| Crystal | Case | Functional | Remark | Result |
|---|---|---|---|---|
| cubic LaAlO3 (100)/MgSiN2 (010) | - | ML-r2SCAN+rVV10 | this method failed a lab check | separation work 2.77 J m⁻² |
| Ge/InxAl1−xAs (x = 0.8125) heterojunction on Ge(110) | - | ML-HSE06+SOC | this method failed a lab check | CBM of the second layer relative to the first layer -0.28 eV |
| fcc Pt | dilute S solute | ML-r2SCAN | - | solution energy E_sol (elemental solute reference) 1.76 eV |
| Al2O3/Si3Zr interface, with 4.5 O/nm² at the interface | - | ML-r2SCAN | a learned potential made the glass | unrelaxed interfacial separation energy per unit area 2.38 J m⁻² |